Within ML-DFT (r2SCAN), O$_{16}$SnTi$_{7}$ [P2$_{1}$/m, monoclinic] is found to have an average electron effective mass of 2.1 m_0.

Within ML-r2SCAN with HSE06 band edges, the ErPt$_{3}$/Si (111) interface (remark: this method failed a lab check; 4f levels left out) is found to have a φ$_{Bn}$ of 0.7 eV.

Within ML-r2SCAN with HSE06 band edges, the point defect $\mathrm{Si_{P}}$ in Cd$_{2}$GeP$_{4}$ [Pnma, orthorhombic] (remark: further charges may be stable) is found to have a trap level E$_{t}$ − E$_{v}$ (0/−) of 0.1 eV.

Within ML-r2SCAN+rVV10, tetragonal NbAs (001)/half-Heusler ThNiSn (100) (remark: this method failed a lab check) is found to have a work of interfacial separation of 3.3 J m-2.

a-GeSeS (atomic ratio Ge:Se:S = 15:61:24) was studied in ML-r2SCAN with HSE06's shift (remark: a learned potential made the glass; this method failed a lab check), where its predicted E$_{g}$ (Tauc) equals 1.8 eV.

Y2In on GaAs(001) was studied in ML-r2SCAN with HSE06 band edges (remark: this method failed a lab check), where its φ$_{Bn}$ equals 0.2 eV.

Within an ML model of the study of adsorption in HSE06 (starting from r2SCAN's structures), the (011) face of Co$_{5}$Sc$_{6}$ [Immm, orthorhombic] is found to have an E$_{ads}$ of OH (HSE06) of -2.4 eV.

Within ML-DFT (r2SCAN), MoNb$_{2}$V$_{3}$ [R$\bar{3}$m, rhombohedral] is found to have a plasma frequency of 3.4 eV.

Within ML-optB86b-vdW, Ag$_{5}$HoPS$_{5}$Sb [R$\bar{3}$, rhombohedral] is found to have an enthalpy of formation of -0.4 eV/atom.

Within ML-r2SCAN+U, N$_{2}$W [P4$_{2}$/mnm, tetragonal] is found to have a bulk elastic modulus of 317 GPa.

the PtSn/Cd$_{2}$SeTe (001) interface was studied in ML-r2SCAN with HSE06 band edges (remark: this method failed a lab check), where its φ$_{Bn}$ equals 0.1 eV.

amorphous Zr58Y42 oxide was studied in ML-r2SCAN+rVV10 (remark: a learned potential made the glass), where its formation energy equals -3.8 eV/atom.

Within ML-DFT (r2SCAN), BiGaO$_{3}$ [P4mm, tetragonal] is found to have an ε$_{elec}$ from r2SCAN of 5.3.

Within ML-r2SCAN+rVV10, a-In–Si–Zn–O (30.2 at.% In, 7.4 at.% Si, 1.2 at.% Zn and 61.2 at.% O) (remark: a learned potential made the glass) is found to have a modulus of elasticity of 99 GPa.

Within ML-r2SCAN0, Cd2TiO4 [P4122] is found to have a high-frequency relative permittivity of 4.3.

the β-PbF$_{2}$ (110)/cubic LiCl (100) heterojunction was studied in ML-r2SCAN+rVV10 with HSE06 band edges, where its VBO (PbF$_{2}$ − LiCl) equals -0.3 eV.

Within ML-r2SCAN+rVV10, amorphous La63Si21N16 oxide (remark: a learned potential made the glass) is found to have a modulus of elasticity of 78 GPa.

Within ML-DFT (r2SCAN), the HfAl$_{3}$/ZnO (000$\bar{1}$) interface is found to have a specific interface energy γ$_{i}$ of -3.7 J m-2.

Within ML-DFT (r2SCAN), the (11$\bar{2}$0) face of Fe$_{8}$GaTi$_{3}$ [R3m, rhombohedral] is found to have a surface energy of 2.5 J m-2.

Within ML-DFT (r2SCAN), ScBa2O4Cl2 [I41/amd] is found to have a predicted energy band gap of 0.1 eV.

the rhombohedral CaCO$_{3}$ (0001)/trigonal Pr$_{2}$O$_{3}$ (0001) heterojunction was studied in ML-r2SCAN+rVV10 with HSE06 band edges (remark: 4f levels left out), where its VBO (CaCO$_{3}$ − Pr$_{2}$O$_{3}$) equals -0.8 eV.

Within ML-r2SCAN+rVV10, the As–Te antisite pair in AsTe$_{2}$ [C2, monoclinic] (charge: 0) is found to have a total energy change on exchanging the positions of two nearby atoms of 0.3 eV.

MgO$_{12}$Sc$_{2}$Ta$_{2}$Zn$_{3}$ [Cmm2, orthorhombic] was studied in ML-HSEsol, where its static dielectric constant κ equals 28.

a-Lu–La–Ti–Si–O (17.3 at.% Lu, 13.1 at.% La, 4.2 at.% Ti, 3.8 at.% Si and 61.6 at.% O) was studied in ML-DFT (r2SCAN) (remark: a learned potential made the glass), where its ε(0) equals 18.